Learned estimates of DFT results for materials that may not exist (not first-principles results)

Within ML-r²SCAN+rVV10 shifted to the HSE06 gap, Al26H20Sb2O2Se4 in P-1 is found to have a direct optical absorption coefficient α at λ = 589 nm of 1 per μm.
Within ML-r²SCAN shifted to the HSE06 gap, Hf3Mg2Zn4F24 in C2/m is found to have a direct optical absorption coefficient α at λ = 589 nm of 0 per μm.
Within ML-r²SCAN+rVV10 shifted to the HSE06 gap, Li6Tl9Sb3Se8O9 in No. 2 is found to have a direct optical absorption coefficient α at λ = 589 nm of 2 per μm.
Cs2RbTlCl6 in No. 81 was studied in ML-r²SCAN+rVV10 shifted to the HSE06 gap, where its direct optical absorption coefficient α at λ = 589 nm equals 0 per μm.
C16H30NiO6 in No. 2 was studied in ML-r²SCAN shifted to the HSE06 gap, where its direct optical absorption coefficient α at λ = 589 nm equals 0 per μm.
Within ML-r²SCAN shifted to the HSE06 gap, LiCa4Si4N8F in No. 104 is found to have a direct optical absorption coefficient α at λ = 589 nm of 0 per μm.
Tl3In(SO4)4F4 in Cm was studied in ML-r²SCAN+rVV10 shifted to the HSE06 gap, where its direct optical absorption coefficient α at λ = 589 nm equals 0 per μm.
Within ML-r²SCAN+rVV10 shifted to the HSE06 gap, NaAg2InCl6 in R3 is found to have a direct optical absorption coefficient α at λ = 589 nm of 0 per μm.
RbSrPO4 in P21 was studied in ML-r²SCAN shifted to the HSE06 gap, where its direct optical absorption coefficient α at λ = 589 nm equals 0 per μm.
Within ML-r²SCAN+rVV10 shifted to the HSE06 gap, (PO2)SbF6 in No. 156 is found to have a direct optical absorption coefficient α at λ = 589 nm of 0 per μm.
Within ML-r²SCAN+U shifted to the HSE06 gap, Li5Dy2FeCo2O10 in No. 9 is found to have a direct optical absorption coefficient α at λ = 589 nm of 0 per μm.
Within ML-r²SCAN shifted to the HSE06 gap, Ca4Ti4GeSi3O20 in No. 1 is found to have a direct optical absorption coefficient α at λ = 589 nm of 0 per μm.
CdMn2GeO6 in No. 146 was studied in ML-r²SCAN+U shifted to the HSE06 gap, where its direct optical absorption coefficient α at λ = 589 nm equals 20 per μm.
Na5In4I9 in No. 139 was studied in ML-r²SCAN+rVV10 shifted to the HSE06 gap, where its direct optical absorption coefficient α at λ = 589 nm equals 2 per μm.
KFeAsF6 in No. 5 was studied in ML-r²SCAN+U shifted to the HSE06 gap, where its direct optical absorption coefficient α at λ = 589 nm equals 0 per μm.
CaLaCuSe2S in No. 63 was studied in ML-r²SCAN shifted to the HSE06 gap, where its direct optical absorption coefficient α at λ = 589 nm equals 0 per μm.
C4H10AuO2PTe2 in No. 45 was studied in ML-r²SCAN+rVV10 shifted to the HSE06 gap, where its direct optical absorption coefficient α at λ = 589 nm equals 1 per μm.
Within ML-r²SCAN+rVV10 shifted to the HSE06 gap, AgGaTe2 in No. 33 is found to have a direct optical absorption coefficient α at λ = 589 nm of 6 per μm.
Cs2KTlF6 in No. 33 was studied in ML-r²SCAN shifted to the HSE06 gap, where its direct optical absorption coefficient α at λ = 589 nm equals 0 per μm.
Within ML-r²SCAN+rVV10 shifted to the HSE06 gap, Al7Tl9Po14Te3Pb2 in I4/mcm is found to have a direct optical absorption coefficient α at λ = 589 nm of 27 per μm.
NiIn2GeO6 in No. 146 was studied in ML-r²SCAN+U shifted to the HSE06 gap, where its direct optical absorption coefficient α at λ = 589 nm equals 0 per μm.
C6H13O3S in No. 11 was studied in ML-r²SCAN+rVV10 shifted to the HSE06 gap, where its direct optical absorption coefficient α at λ = 589 nm equals 0 per μm.
NaTl3Cr4Sn4S16 in No. 11 was studied in ML-r²SCAN+rVV10 shifted to the HSE06 gap, where its direct optical absorption coefficient α at λ = 589 nm equals 5 per μm.
CeRbH2Br8 in No. 8 was studied in ML-r²SCAN+rVV10 shifted to the HSE06 gap, where its direct optical absorption coefficient α at λ = 589 nm equals 3 per μm.